Estimated by a model fitted to DFT

orthorhombic In4Se3(010) on top of tetragonal CdSnAs2(100) by surrogate r2SCAN+rVV10 => ideal work of separation 0.24 J/m^2
Ta(110) on Mo2C(110) (ζ-Fe2N structure) by surrogate r2SCAN+rVV10 (remark: this method has passed no lab check, and failed one on pairs that react) => ideal work of separation 4.7 J/m^2
trigonal ZrS2(0001) on top of monoclinic AlNbO4(001) by surrogate r2SCAN+rVV10 => ideal work of separation 0.27 J/m^2
cubic LaCd(111) on top of body-centered cubic Li(110) by surrogate r2SCAN+rVV10 => ideal work of separation 1.33 J/m^2
trigonal Ti3O(0001) on top of cubic SrO(100) by surrogate r2SCAN+rVV10 (remark: this method failed a lab check: work of separation) => ideal work of separation 1.3 J/m^2
Fe(110) on wurtzite-type BeO(11−20) by surrogate r2SCAN+rVV10 (remark: this method failed a lab check: a work of adhesion's change between two substrates) => ideal work of separation 1.18 J/m^2
tetragonal ZnCN2(110) on top of hexagonal CuScO2(11-22) by surrogate r2SCAN+rVV10 => ideal work of separation 1.32 J/m^2
cubic V3Si(100) on top of cubic ScAuSn(110) by surrogate r2SCAN+rVV10 (remark: this method failed a lab check: work of separation) => ideal work of separation 2.86 J/m^2